Calculated results with some random noise added

Calculations on the germanium–germanium complex (Ge_{Al}–Ge_{Al}) in sapphire (Al₂O₃) with approximate HSE yield a binding energy (positive if bound) for (Ge_{Al}-Ge_{Al})²⁻ formed from Ge_{Al}¹⁻ + Ge_{Al}¹⁻ of -0.34 eV. With approximate HSE, we obtain for Si on In's site next to Sn on In's site in bixbyite In2O3 [Ia-3] a binding energy (positive if bound) for Fermi level at the conduction band minimum of -0.47 eV. With approximate HSE, we obtain for P on Si's site next to a vacancy of Si in HfSiO4 [I41/amd] (remark: P_Si–v_Si(+1) can rearrange into a lower defect; P_Si–v_Si can rearrange into a lower defect; v_Si(0) can rearrange into a lower defect; v_Si can rearrange into a lower defect) a binding energy (positive if bound) for (P_{Si}-V_{Si})¹⁺ formed from P_{Si}¹⁺ + V_{Si}⁰ of 0.44 eV.